Q: What does ML-r²SCAN+rVV10 give for a-YSiTiO<sub>x</sub>N<sub>y</sub> (Y:Si:Ti = 65:31:4, O:N = 78:22) (remark: a learned potential made the glass)?
A: The Young modulus is 111 GPa.

Q: What does ML-r²SCAN+rVV10 give for amorphous Ge43Ga22Te35 (remark: a learned potential made the glass)?
A: The Young modulus is 48.3 GPa.

Task: estimate the ML-r2SCAN meta-GGA result for Na<sub>0.52</sub>Zr<sub>0.42</sub>Hf<sub>0.06</sub> metallic glass (remark: a learned potential made the glass; the modulus is about 15% above a fully relaxed glass's).
Answer: Young modulus 26.4 GPa

Q: What does ML-r²SCAN+rVV10 give for a-Ge<sub>0.43</sub>As<sub>0.12</sub>Se<sub>0.24</sub>S<sub>0.21</sub> (remark: a learned potential made the glass)?
A: The Young modulus is 32.3 GPa.

Task: estimate the ML-r²SCAN+rVV10 result for a-Si<sub>0.8</sub>La<sub>0.2</sub>O<sub>1.9</sub> (remark: a learned potential made the glass).
Answer: Young modulus 65 GPa

Q: What does ML-r²SCAN+rVV10 give for a-Mo<sub>0.71</sub>N<sub>0.29</sub> (density 2.377 g/cm³) (remark: a learned potential made the glass)?
A: The Young modulus is 240 GPa.

Task: estimate the ML-r2SCAN meta-GGA result for a-Ni<sub>0.46</sub>Fe<sub>0.11</sub>B<sub>0.43</sub> (remark: a learned potential made the glass; the modulus is about 15% above a fully relaxed glass's).
Answer: Young modulus 182 GPa

Task: estimate the ML-r²SCAN+rVV10 result for amorphous P72H28 at 1.936 g/cm³ (remark: a learned potential made the glass).
Answer: Young modulus 41.5 GPa

Task: estimate the ML-r²SCAN+rVV10 result for a-In<sub>0.68</sub>Sc<sub>0.26</sub>Zr<sub>0.06</sub>O<sub>1.53</sub> (remark: a learned potential made the glass).
Answer: Young modulus 115 GPa

Task: estimate the ML-r2SCAN meta-GGA result for Zr<sub>0.79</sub>Si<sub>0.03</sub>B<sub>0.15</sub>P<sub>0.03</sub> metallic glass (remark: a learned potential made the glass; the modulus is about 15% above a fully relaxed glass's).
Answer: Young modulus 89 GPa

Q: What does ML-r²SCAN+rVV10 give for a-Al<sub>0.18</sub>Si<sub>0.6</sub>Te<sub>0.22</sub> (remark: a learned potential made the glass)?
A: The Young modulus is 68 GPa.

Task: estimate the ML-r²SCAN+rVV10 result for a-In<sub>0.14</sub>Ge<sub>0.14</sub>S<sub>0.72</sub> (remark: a learned potential made the glass).
Answer: Young modulus 20.3 GPa

Task: estimate the ML-r²SCAN+rVV10 result for a-C<sub>0.74</sub>Si<sub>0.16</sub>B<sub>0.05</sub>N<sub>0.05</sub> (density 3.133 g/cm³) (remark: a learned potential made the glass).
Answer: Young modulus 461 GPa

Task: estimate the ML-r2SCAN meta-GGA result for Fe<sub>0.71</sub>W<sub>0.04</sub>B<sub>0.07</sub>P<sub>0.18</sub> metallic glass (remark: a learned potential made the glass; the modulus is about 15% above a fully relaxed glass's).
Answer: Young modulus 155 GPa

Q: What does ML-r²SCAN+rVV10 give for a-SiInO<sub>x</sub>N<sub>y</sub> (Si:In = 54:46, O:N = 59:41) (remark: a learned potential made the glass)?
A: The Young modulus is 122 GPa.

Task: estimate the ML-r²SCAN+rVV10 result for amorphous Te31Bi30Al23Co16 oxide (remark: a learned potential made the glass).
Answer: Young modulus 56 GPa